Learned estimates of DFT results for known or invented materials (not calculations)

At the ML-r²SCAN+rVV10 level, Cd(0001)/ML HfS2 shows a W_ad (unrelaxed) of 0.52 J m⁻².
According to ML-r²SCAN, ScAl3/In2AsP(001) has an interface energy of 0.30 J m⁻².
At the ML-r²SCAN level, a-Si66N34 (ρ = 2.230 g/cm³) (remark: a learned potential made the glass) shows a static dielectric constant of 12.0.
According to ML-r²SCAN, PB (space group Cmc2_1) has a compression modulus of 162 GPa.
According to ML-r²SCAN with HSE06's shift, amorphous 43.9Ga2O3-56.1HfO2 (mol%) (remark: a learned potential made the glass; this method failed a lab check) has a predicted Tauc-plot optical bandgap of 4.48 eV.
According to ML-r²SCAN, CsCaIn2 (space group P4/mmm) has a predicted energy gap of 0.00 eV.
At the ML-r²SCAN level, La on c-BN(001) shows an interface energy of 1.87 J m⁻².
At the ML model of a dielectric-dependent hybrid + spin-orbit coupling level, β-AlGaO3/β-Al0.5In0.5GaO3 on β-Al0.25Ga1.75O3(010) (remark: this method failed a lab check) shows an E_c(β-Al0.5In0.5GaO3) - E_c(β-AlGaO3) of -1.26 eV.
According to ML-r²SCAN, the (10-12) surface of HfTi2Si6 (space group P-3m1) has a work function of 4.33 eV.
According to ML-r²SCAN with HSE06 band edges, H on O's site in CaWO4 (space group I41/a) (remark: further charges may be stable) has a (0/+) donor level above the valence band of 4.03 eV.
At the ML-r²SCAN level, the FeRh(221) surface (space group Pm-3m) shows a work function of 4.36 eV.
At the ML-r²SCAN+rVV10 level, I4_1/a ZrGeO4(112) with a Fm-3m Ag(111) overlayer (remark: this method failed a lab check) shows a separation work of 1.20 J m⁻².
According to ML-r²SCAN+rVV10, amorphous 93.6TeO2·6.4Ta2O5 (remark: a learned potential made the glass) has a Young's modulus E of 50.6 GPa.
At the ML-r²SCAN+rVV10 with HSE06 band edges level, monolayer MoSi2N4 on HfN(100) (remark: this method failed a lab check) shows a φ_Bn of -0.15 eV.
At the ML-r²SCAN+rVV10 with HSE06 band edges level, P-3m1 Ta2C(0001)/Fm-3m CoO(100) (remark: this method failed a lab check) shows a φ_Bn of 2.00 eV.
At the ML-PBEsol level, TaMo2B2 (space group P4/mbm) shows a predicted energy gap of 0.00 eV.
At the ML-r²SCAN level, NbAg2Ga (space group Pmmn) shows a predicted energy gap of 0.00 eV.
According to ML-r²SCAN, Ta3Te4 (space group R-3) has a mean linear CTE at 300 K of 9.6 10⁻⁶/K.
According to ML-r²SCAN, Bi4Si3O12 (space group I-43d) has an E_form of -2.19 eV atom⁻¹.
According to an ML model of a dielectric-dependent hybrid + spin-orbit coupling, LaAlO3/Sr0.5Ca0.5Hf0.5Sn0.5O3 on NdScO3(001) (remark: this method failed a lab check) has an E_c(Sr0.5Ca0.5Hf0.5Sn0.5O3) - E_c(LaAlO3) of 0.88 eV.
At the ML-r²SCAN level, MgNp2SnO8 (space group Pbcm) shows an effective mass of electrons of 5.3 m_0.
At the ML-r²SCAN with HSE06 band edges level, ZrGe on α-Ga2O3(0001) (remark: this method failed a lab check) shows a φ_Bn of 0.24 eV.
At the ML-r²SCAN+rVV10 with HSE06 band edges level, TiN(001) on Sn-ended CaSnO3(010) (orthorhombic perovskite structure) shows a φ_Bn of 0.48 eV.
According to an ML model of the study of a defect (r²SCAN+rVV10, against HSE06's band edges), interstitial As in Ga8SbAs7 (space group F-43m) (remark: further charges may be stable) has a ΔH_f of the defect at E_F = E_VBM + E_g/2 in its most favorable growth limit of 3.79 eV.